Estimates only: a machine-learned model predicted what each named method would give, and no value below is a calculation or measurement. Some random noise has been added.

The value we adopt for the estimated DFT-HSE06 binding energy (positive if they attract) (between neutral defects) of Sn on Si's site next to interstitial Co in diamond cubic Si (Fd-3m) is 0.5 eV.
Result for W incorporated on the Ge sublattice next to B incorporated on the Si sublattice in zinc-blende SiGe (ordered alloy phase), estimated DFT-HSE06 level, binding energy (neutral pair from neutral constituents, > 0 is attractive): 0.5 eV.
This section concerns Al on Si's site next to Au on Ge's site in zinc-blende SiGe (F-43m, an ordered alloy), whose binding energy of the complex for neutral pair from neutral constituents (isolated defects minus complex) in estimated DFT-HSE06 is 0.9 eV.
Applied to Hf on the Si site complexed with the N interstitial (Hf_Si–N_i) in zinc blende SiGe (ordered arrangement of the alloy atoms), estimated DFT-HSE06 gives the binding energy (positive if they attract) (between neutral defects) as 1.8 eV.
Estimated DFT-HSE06 | a vacancy of Si next to Ag on Si's site in zinc-blende SiGe (F-43m, an ordered alloy) | pairing energy for neutral defects (positive if bound) | 1.86 eV
Turning to the Mn_Si–Al_i complex in zinc-blende Si0.5Ge0.5 (F-43m, modeled as an ordered alloy), the estimated DFT-HSE06 association energy (neutral pair from neutral constituents, energy released on pairing) amounts to 2.7 eV.
According to estimated DFT-HSE06, the binding energy of the complex for neutral defects (energy cost of separating the pair) for a complex of a W-for-Ge substitution and interstitial Cr in zinc-blende Si0.5Ge0.5 (#216, ordered mixed crystal) equals 2.23 eV.
Result for Fe on Si's site next to Ti on Si's site in diamond cubic Si (Fd-3m), estimated DFT-HSE06 level, E_bind for neutral defects (positive means attraction): 1.3 eV.
In this work, the pairing energy (neutral pair from neutral constituents, energy cost of separating the pair) for P on Si's site next to Sb on Ge's site in zinc-blende SiGe (F-43m, an ordered alloy) at the estimated DFT-HSE06 level is 0.4 eV.
Checked the estimated DFT-HSE06 binding energy (positive if they attract) (between neutral defects) for Al on Ge's site next to interstitial Au in diamond-cubic Ge (Fd-3m) and got about 1.3 eV.
With estimated DFT-HSE06, the interstitial binding energy (relative to the existing neutral cluster and a distant neutral interstitial, positive if bound) for an extra Zn atom between lattice sites bound to a dopant-vacancy complex of composition N3V in diamond cubic Si (Fd-3m) is 3.2 eV.
The estimated DFT-HSE06 value of the binding energy of the complex for neutral pair from neutral constituents (positive if bound) for a pair made of substitutional Li and substitutional P in Si is 2.8 eV.
The value we adopt for the estimated DFT-HSE06 capture energy (drop in energy on adding one neutral interstitial to the neutral cluster) of diamond cubic Si (Fd-3m) containing the Hf interstitial attached to a vacancy decorated with two Se on adjacent substitutional sites is 2.2 eV.
Modelling N replacing Si adjacent to interstitial vanadium in zinc-blende Si0.5Ge0.5 (alloy in an ordered configuration) with estimated DFT-HSE06, one finds that the binding energy (energy cost of separating the pair) for neutral pair from neutral constituents is 2.87 eV.
